Estimates for ideal, clean interfaces

Q: What does ML-predicted r2SCAN+rVV10 give for a trigonal TiTe2(0001)/monoclinic HfTe3(001) stack?
A: The work of separation per unit area is 0.28 J m-2.

Q: What does ML-predicted r2SCAN+rVV10 give for a hexagonal Nb3Te4(10-10)/tetragonal CaMoO4(001) stack (remark: this method failed a lab check: work of separation)?
A: The work of separation per unit area is 0.96 J m-2.

Q: What does ML-predicted r2SCAN+rVV10 give for La(111) on Zr-ended CaZrO3(010) (orthorhombic perovskite structure) (remark: this method failed a lab check: a work of adhesion's change between two substrates)?
A: The interface separation energy is 1.55 J m-2.

Task: estimate the ML-predicted r2SCAN+rVV10 result for Fm-3m InTe(100) on I4/mcm V5Si3(110).
Answer: work of separation per unit area 2.2 J m-2

Q: What does ML-predicted r2SCAN+rVV10 give for Y(0001) on K-ended KMgF3(001) (cubic perovskite structure) (remark: this method failed a lab check: a work of adhesion's change between two substrates)?
A: The interface separation energy is 0.47 J m-2.

Q: What does ML-predicted r2SCAN+rVV10 give for an orthorhombic MgGeN2(010)/orthorhombic AlGaN2(100) [wurtzite (11-20)] stack?
A: The work of separation per unit area is 4.64 J m-2.

Task: estimate the ML-predicted r2SCAN+rVV10 result for an orthorhombic ScAlN2(010) [wurtzite (10-10)]/rhombohedral CaPdF6(01-12) stack.
Answer: work of separation per unit area 2.5 J m-2

Q: What does ML-predicted r2SCAN+rVV10 give for a film of Au(001) on orthorhombic perovskite-type CaZrO3(001) (remark: this method failed a lab check: a work of adhesion's change between two substrates)?
A: The interface separation energy is 0.94 J m-2.

Q: What does ML-predicted r2SCAN+rVV10 give for a tetragonal PdHg(101)/orthorhombic ScAlN2(100) [wurtzite (11-20)] stack (remark: this method failed a lab check: work of separation)?
A: The work of separation per unit area is 1.32 J m-2.

Q: What does ML-predicted r2SCAN+rVV10 give for a film of Mo(110) on In2O3(01−12) (corundum type) (remark: this method failed a lab check: a work of adhesion's change between two substrates)?
A: The interface separation energy is 3.04 J m-2.

Q: What does ML-predicted r2SCAN+rVV10 give for a hexagonal MoSe2(0001)/trigonal Ag2BaS2(0001) stack?
A: The work of separation per unit area is 0.5 J m-2.

Q: What does ML-predicted r2SCAN+rVV10 give for a cubic NiMnSb(100)/tetragonal SrHCl(001) stack (remark: this method failed a lab check: work of separation)?
A: The work of separation per unit area is 0.7 J m-2.

Task: estimate the ML-predicted r2SCAN+rVV10 result for a cubic K2SiF6(110)/cubic TlBr(110) stack.
Answer: work of separation per unit area 0.35 J m-2

Q: What does ML-predicted r2SCAN+rVV10 give for a monoclinic TaAs2(10-1)/hexagonal Mg(0001) stack?
A: The work of separation per unit area is 1.42 J m-2.

Task: estimate the ML-predicted r2SCAN+rVV10 result for a cubic PdCu3(100)/tetragonal HfO2(001) stack (remark: this method failed a lab check: work of separation).
Answer: work of separation per unit area 1.25 J m-2

Task: estimate the ML-predicted r2SCAN+rVV10 result for a hexagonal NbAu2(11-20)/hexagonal Sc5Ge3(0001) stack.
Answer: work of separation per unit area 3.03 J m-2

Q: What does ML-predicted r2SCAN+rVV10 give for a rhombohedral PtTe(0001)/hexagonal Ta2AlC(0001) stack?
A: The work of separation per unit area is 2.34 J m-2.

Task: estimate the ML-predicted r2SCAN+rVV10 result for a film of Be(0001) on Ti-terminated orthorhombic perovskite-type CaTiO3(010) (remark: this method failed a lab check: a work of adhesion's change between two substrates).
Answer: interface separation energy 1.55 J m-2

Q: What does ML-predicted r2SCAN+rVV10 give for a cubic LaPb3(100)/rhombohedral AlF3(01-12) stack (remark: this method failed a lab check: work of separation)?
A: The work of separation per unit area is 0.75 J m-2.

Q: What does ML-predicted r2SCAN+rVV10 give for a γ′-Cu3Al(021)/α-Pa(110) stack?
A: The work of separation per unit area is 3.32 J m-2.

Task: estimate the ML-predicted r2SCAN+rVV10 result for a film of Ni(001) on FeSi-type RhSi(110) (remark: this method has passed no lab check, and failed one on pairs that react).
Answer: interface separation energy 3.97 J m-2

Q: What does ML-predicted r2SCAN+rVV10 give for a cubic SrMg(100)/tetragonal Cs2HgO2(001) stack (remark: this method failed a lab check: work of separation)?
A: The work of separation per unit area is 1.01 J m-2.

Q: What does ML-predicted r2SCAN+rVV10 give for a fcc Pt(100)/rhombohedral B13C2(01-12) stack?
A: The work of separation per unit area is 5.05 J m-2.

Q: What does ML-predicted r2SCAN+rVV10 give for a β-Mo2N(101)/orthorhombic V2B3(111) stack?
A: The work of separation per unit area is 4.66 J m-2.

Task: estimate the ML-predicted r2SCAN+rVV10 result for a tetragonal Ti5Si4(100)/trigonal BiPO4(0001) stack (remark: this method failed a lab check: work of separation).
Answer: work of separation per unit area 2.49 J m-2

Task: estimate the ML-predicted r2SCAN+rVV10 result for I4/mmm Pt2Si(100) on Fm-3m Ca(100).
Answer: work of separation per unit area 2.97 J m-2

Task: estimate the ML-predicted r2SCAN+rVV10 result for a TiO2(110) (P42/mnm)/rhombohedral RbTmO2(0001) stack.
Answer: work of separation per unit area 0.52 J m-2

Task: estimate the ML-predicted r2SCAN+rVV10 result for an orthorhombic NiGe(001)/orthorhombic P(010) stack (remark: this method failed a lab check: work of separation).
Answer: work of separation per unit area 0.78 J m-2

Q: What does ML-predicted r2SCAN+rVV10 give for a hcp Os(0001)/AlB2-type ThNi2(10-11) stack?
A: The work of separation per unit area is 4.22 J m-2.

Task: estimate the ML-predicted r2SCAN+rVV10 result for a hexagonal Pd2Si(10-10)/orthorhombic ZrGe2(010) stack.
Answer: work of separation per unit area 2.83 J m-2

Q: What does ML-predicted r2SCAN+rVV10 give for a tetragonal TiGa3(001)/tetragonal MnIr(101) stack?
A: The work of separation per unit area is 3.86 J m-2.

Q: What does ML-predicted r2SCAN+rVV10 give for a bcc Li(111)/bcc Ta(100) stack?
A: The work of separation per unit area is 1.97 J m-2.